Estimates from a network trained on simulations (not simulated directly)

Crystal & Symmetry & Case & Theory & Remark & Result \\
\hline
cubic PaSi3 & Pm-3m & (110) surface plane & ML-DFT-PBEsol & - & surface formation energy 1.69 J/m2 \\
Ta & Im-3m & dilute Bi solute & ML-DFT-r2SCAN & - & solution enthalpy referenced to the pure solute element 0.73 eV \\
orthorhombic Ta3Sr2AsF22 & Ibam & - & ML-DFT-r2SCAN & - & incompressibility 33.3 GPa \\
Cu2ScPt & Pmm2 & (110) surface & ML-DFT-r2SCAN & - & work function 4.02 eV \\
monoclinic ThNa2S3 & C2/m & - & ML-r2SCAN+rVV10 & - & mean κ_lat at 300 K with no phonon–isotope scattering (r2SCAN phonon BTE) 1.72 W/m·K \\
Ca2Te2(Te2) & C2/m & (001) surface & ML-DFT-r2SCAN & - & surface formation energy 0.21 J/m2 \\
cubic Co2Al3Y3O12 & Ia-3d & - & ML-r2SCAN+U & without LO-TO splitting & highest-frequency Γ mode without LO–TO splitting 832 cm-1 \\
monoclinic RuNbTe2 & P21/c & Nb vacancy migration, path: the easiest & ML-r2SCAN on a learned potential's paths & - & E_mig 2.17 eV \\